These calculated values have been blurred a little, so none is exact

β-Ga2O3 (space group C2/m), Mg_Ga-V_O pair by approximate HSE06 -> neutral complex dissociation energy 1.92 eV